Output of a DFT surrogate for materials that may not exist

[ML-r2SCAN] AcLaO8V2 [I-4m2, tetragonal]: magnetization M = 0.000 μB per atom